Sr3In2N4 in Pnna was studied in ML-HSE06, where its estimated band gap equals 1.67 eV.
Cs6Au2I3Br in C2/m was studied in ML-r2SCAN+rVV10, where its electron effective mass m* equals 0.74 m_e.